Task: estimate the ML-DFT-r2SCAN result for Zn3Co4N5 [I-4m2, no. 119].
Answer: bare conduction-electron plasma energy Ep 1.71 eV

Task: estimate the ML-DFT-r2SCAN result for RhPt2Sn4 [R-3m, no. 166].
Answer: bare conduction-electron plasma energy Ep 5.92 eV

Task: estimate the ML-DFT-r2SCAN result for Ca3In8Co3Te2Pd2Au3 [P4/nmm, no. 129].
Answer: bare conduction-electron plasma energy Ep 3.29 eV

Task: estimate the ML-DFT-r2SCAN result for ZrAl2 [Fd-3m, no. 227].
Answer: bare conduction-electron plasma energy Ep 2.15 eV